Estimates, from a fitted model

# ML-estimated Debye θ [kelvins]
Mn5H8S2.94Se0.06O16 = 413
LuIn3Rh = 217
ErMgPt2 = 223
SiAu = 233
Er3ZrB14Rh15 = 459
ReBPb = 251
AlSb0.2P0.8 = 445
MnMo2 = 399
NbSnPd2 = 172
InAsS3 = 222
CaCl0.8Br1.2 = 199
V2Pt = 376
OsSiMo = 413
CaCuHg = 207
In2SiAg = 199
LaCuAs2 = 276
Zr6In5Nb = 268
YPt2B2Ge = 323
TeCuSn = 208
TaSe1.77S0.23 = 203
HoOs2 = 270
Mn2.66Si0.06B1.94Rh5 = 357
ScPdAl = 315
Co0.0425Ni0.8075V2Se4 = 270
SrZr2N3 (Immm, No. 71) = 565
CsFe2P2 = 325
GdPd2Ir3 = 271
Lu0.97Y0.03CuAs2 = 233
Ta17S15 (Pm-3m, No. 221) = 326
ZrAlGa2 = 455
Mg2Cl = 367
V5Se4 = 331